trigonal Tb2Cu4AuBi3 (No. 156) was studied in ML-r²SCAN+rVV10, where its T_vis of a 10 nm film equals 18 %.